Neither calculated nor measured, every value below is a machine-learned model's estimate of what the named method would find. Some random noise has been added.

ML-estimated r2SCAN segregation energy per dopant atom for the Sn_Si substitutional defect at the boundary between Si3Ge(001) and a film of amorphous Ga2O3 (remark: an idealized interface; a learned potential made the glass): -0.06 eV.
Q: What is the ML-estimated HSE06 interstitial-to-cluster binding energy for an extra Ti atom between lattice sites attached to a monovacancy with four C substituted in its first shell in Si (Fd-3m) (remark: all defects neutral)? A: 3.9 eV.
The energy of segregation (dopant at the optimal interface site minus dopant in the semiconductor) obtained with ML-estimated r2SCAN for Se at a site normally held by Si at the plane of contact between Pt2Si and SiGe(110) (remark: an idealized interface) is -1.26 eV.
We report the ML-estimated r2SCAN+rVV10 impurity-modified work of separation for the Cu3Au(111)/VB(101) (CrB structure) interface after the addition of 1/4 ML of C (remark: this method has passed no lab check, and failed one on pairs that react) as 2.5 J/m2.
According to ML-estimated r2SCAN+rVV10, the relaxed separation energy per unit area for an interface holding N impurities at 1.4e15 cm⁻² between Hf(0001) and rock salt-type LiCl(001) (remark: this method failed a lab check: a work of adhesion's change between two substrates) equals 0.5 J/m².
The pair binding strength (energy by which the neutral pair lies below its separate neutral constituents) that ML-estimated HSE06 assigns to an interstitial W atom next to C occupying one Ge site in SiGe (F-43m) is 0.2 eV.
When Zn(0001)/β-NaFeO2-type LiGaO2(100) with Si at a coverage of 0.20 ML between film and substrate (remark: this method failed a lab check: a work of adhesion's change between two substrates) is treated with ML-estimated r2SCAN+rVV10, the separation energy per unit area (after relaxation, impurity kept on the side that minimizes the energy) is 1.20 J/m2.
